Rough figures, taken from calculations and perturbed at random

Within approximate HSE06, a sulfur atom occupying a phosphorus site next to a vacant phosphorus site in zinc-blende InP (remark: the host may rearrange around S_P–v_P(0)) is found to have a thermodynamic +2/0 level above the valence band of 0.82 eV.
A Zr_Y substitution beside silicon replacing an yttrium atom in bixbyite Y2O3 was studied in approximate HSE06, where its transition level above valence band (+3/+2) equals -0.04 eV.
Ti in place of one Hf atom in monoclinic HfO2 (P21/c) was studied in approximate HSE06, where its thermodynamic charge transition level (+1/0) from the valence band equals 0.76 eV.
A vacancy of Ge next to interstitial O in α-Ge was studied in approximate HSE06, where its position of the -1/-2 level above the VBM equals 0.05 eV.
Within approximate HSE06, one Pt atom in place of a host Si atom and one As atom in place of a host Si atom on neighbouring sites in diamond cubic Si (Fd-3m) is found to have a 0/-1 charge-state transition energy above the VBM of 0.18 eV.
The Cl_O-H_i pair in cuprite Cu2O was studied in approximate HSE06, where its transition level above valence band (+1/0) equals 0.1 eV.
Within approximate HSE06, interstitial H next to interstitial H in theta-Al2O3 is found to have a 0/-2 ionization level above the VBM of 4.92 eV.
Within approximate HSE06, a vacancy left by a missing La atom with one Si atom in place of a host Al atom as its nearest neighbour in rhombohedral LaAlO3 (R-3c) (remark: the host may rearrange around Si_Al–v_La(+1); the host may rearrange around Si_Al–v_La(0)) is found to have a transition level above valence band (+1/0) of 0.26 eV.
Within approximate HSE06, the gallium vacancy beside tin on the gallium site in β-Ga2O3 (remark: Sn_Ga–v_Ga(+2) can rearrange into a lower defect; the host may rearrange around Sn_Ga–v_Ga(+2); Sn_Ga–v_Ga can rearrange into a lower defect) is found to have a location of ε(+2/0) above the valence band edge of 1.5 eV.
Within approximate HSE06, a complex of Zr at a Sc site and Zr substituting for Sc in cubic Sc2O3 is found to have a position of the 0/-1 level above the VBM of 5.58 eV.
Within approximate HSE06, a complex of an extra O atom between lattice sites and the Nb-on-Zr substitution at nearest-neighbour separation in monoclinic ZrO2 (P21/c) (remark: Nb_Zr–O_i(-3) is lower with its parts further apart; the host may rearrange around Nb_Zr–O_i(-3)) is found to have a -2/-3 thermodynamic level (from VBM) of 4.75 eV.
The Ga-on-As substitution with one Ga atom in place of a host As atom as its nearest neighbour in zinc-blende GaAs was studied in approximate HSE06, where its (0/-1) level measured from the valence band maximum equals 0.49 eV.